{"compound": "MnAs₂S₆", "space_group": "Ia3̄", "method": "ML-r2SCAN+rVV10", "tensile modulus [GPa]": 44.4}
{"compound": "MnK₂As₂O₇", "space_group": "P4̄2₁m", "method": "ML-r2SCAN+U and HSE06", "largest squared electromechanical coupling factor for thickness-shear vibration [%]": 0.5}
{"compound": "SnIn₄Cu", "space_group": "Cmmm", "method": "ML-DFT-r2SCAN", "reflectivity (650 nm) [%]": 86.2}
{"compound": "AlPrC₁₄", "space_group": "Imma", "method": "ML-DFT-r2SCAN", "abs. cross section per particle volume (small sphere in water, 700–1350 nm) [μm²/μm³]": 13.9}
{"compound": "Ir (001)/YOF (0001) stack", "method": "ML-r2SCAN+rVV10", "remark": "this method failed a lab check", "equilibrium contact angle [degrees]": 148}
{"compound": "RhAg₅TcF₁₂", "space_group": "P2₁/c", "method": "ML-r2SCAN shifted to the HSE06 gap", "E_onset (direct absorption, α = 10/μm) [eV]": 4.01}
{"compound": "Hf5Mn4Al", "space_group": "P4/mmm", "method": "ML-DFT-r2SCAN", "abs. cross section per particle volume (small sphere in water, 400–700 nm) [μm²/μm³]": 12.5}
{"compound": "Nb2Ru3Sn", "space_group": "Cmmm", "method": "ML-DFT-r2SCAN", "smallest principal plasma frequency [eV]": 2.37}
{"compound": "Sn₆PSe₃S₂", "space_group": "C2/m", "method": "ML-r2SCAN+rVV10", "imaginary dielectric function ε_2 (interband only) at 2 eV": 41.1}
{"compound": "Os₁₄Bi₇Ag₇Co₁₆Hf₂Y", "space_group": "Aea2", "method": "ML-DFT-r2SCAN", "saturation magnetisation μ_0M_s [T]": 0.055}
{"compound": "ZrMgO₃", "space_group": "Pnma", "method": "ML-DFT-r2SCAN", "r2SCAN band gap without spin-orbit coupling [eV]": 4.65}
{"compound": "AuRu₂La₄", "space_group": "I4/mmm", "method": "ML-DFT-r2SCAN", "interconnect figure of merit ρλ [×10⁻¹⁶ Ω m²]": 21.8}
{"compound": "CrSnS₄", "space_group": "P2/m", "method": "ML-DFT-r2SCAN", "mean-field ordering temperature [K]": 308}
{"compound": "BeLi₁₈Cl₂₀", "space_group": "P4̄2m", "method": "ML-r2SCAN shifted to the HSE06 gap with spin–orbit coupling", "birefringence Δn at long wavelengths": 0.0017}
{"compound": "PbSO₄", "space_group": "Pnma", "method": "ML-r2SCAN+rVV10", "elastic constant C44 [GPa]": 21.9}
{"compound": "Al₂TeS₂", "space_group": "I4₁md", "method": "ML-r2SCAN+rVV10 and r2SCAN", "largest shear component of the piezoelectric strain tensor [pC/N]": 4.7}